Note: every value here is a machine-learned estimate of the named method's result; none was calculated or measured. Some random noise has been added.

Modelling the YCu2/Si(111) heterointerface hosting the Fe_i defect (remark: an idealized interface) with ML-predicted r2SCAN, one finds that the best-site segregation energy is -1.87 eV.
Here the dopant segregation energy for an interstitial Ag atom at the plane of contact between Tl and Si(001) (remark: an idealized interface) is given by ML-predicted r2SCAN as -2.1 eV.
With exchange and correlation described by ML-predicted r2SCAN, the best-site segregation energy for C substituting for Ge at the interface of amorphous Zr0.8Sc0.2O1.9 on Ge(001) (remark: an idealized interface; a learned potential made the glass) is -1.02 eV.
The segregation energy per dopant atom for Au at an interstitial site at an interface site in the amorphous HfO1.22N0.52/SiGe(001) stack (remark: an idealized interface; a learned potential made the glass), according to ML-predicted r2SCAN, is about -1.4 eV.
